# Surrogate-model predictions (not simulated directly)

* Hf2N2S (C2/c): ML-hybrid DFT (HSE06) estimated bandgap 2.70 eV
* rhombohedral Zn8Mg24Se31S (R3m): ML-HSEsol estimated bandgap 3.07 eV
* orthorhombic Zn3ZrHf (Cmcm): ML-hybrid DFT (HSE06) estimated bandgap 0.00 eV
* EuSc3Se6 (P21/m): ML-hybrid DFT (HSE06) estimated bandgap 0.25 eV